Estimated by a model fitted to DFT

rutile GeO2, Sb on the Ge site beside substitutional Mg on the Ge sublattice by surrogate HSE06 (remark: shallow levels aren't counted) -> +1/0 charge-state transition energy above the VBM 0.48 eV
bixbyite In2O3, Cu_i-H_i pair by ML-predicted HSE06 -> fixed-charge binding energy (q = +3) -0.56 eV
α-quartz SiO2, nearest-neighbour pair of the Mg_Si substitutional defect and the Sc-on-Si substitution by estimated HSE06 -> defect-pair binding energy for Mg_Si(-2) + Sc_Si(-1) → Mg_Si–Sc_Si(-3) -1.95 eV
ferroelectric orthorhombic HfO2, Sc_Hf-Na_i pair by ML-predicted HSE06 (remark: shallow levels aren't counted) -> transition level above valence band (0/-2) 5.8 eV
sinoite (Si2N2O), Se_N substitutional defect next to the Ti-on-Si substitution by ML-estimated HSE06 (remark: shallow levels aren't counted) -> +1/0 level relative to the VBM 3.21 eV
cubic BN, complex of Be in place of one B atom and substitutional Ga on the B sublattice by surrogate HSE06 (remark: shallow levels aren't counted) -> E(0/-1) − E_VBM 0.43 eV
beta-Si3N4, complex of Al replacing a Si atom and an Al_Si substitution by ML-estimated HSE06 -> binding energy (positive if they attract) (Fermi level at the conduction band's bottom) -0.75 eV
wurtzite GaN [P63mc], P on Ga's site next to a vacancy of N by ML-estimated HSE06 -> stabilization energy of the pair in P_Ga(0) + v_N(+1) → P_Ga–v_N(+1) 1.86 eV
zinc-blende GaAs [F-43m], B at a Ga site paired with a Be atom occupying a Ga site by surrogate HSE06 -> binding energy, neutral complex from neutral partners -0.07 eV
tungstenite (WS2) [P63/mmc], complex of Se replacing a S atom and a Cl_i interstitial by ML-HSE06 (remark: shallow levels aren't counted) -> distance of the 0/-1 level below the conduction band 0.31 eV
InP [F-43m], vacancy-mediated Ga diffusion, zinc-blende, on P's site, paired with a vacancy of P, charge +1 by ML-r2SCAN -> migration barrier 2.19 eV
hexagonal La2O3, single B atom replacing La adjacent to the Ti_La substitutional defect by surrogate HSE06 -> binding energy when E_F lies at mid-gap 0.53 eV